Estimated by a model fitted to DFT

monoclinic HfO2, K on the Hf sublattice next to O at a site normally held by Hf by ML-HSE06 (remark: shallow levels aren't counted) -> transition level above valence band (-4/-5) 4.03 eV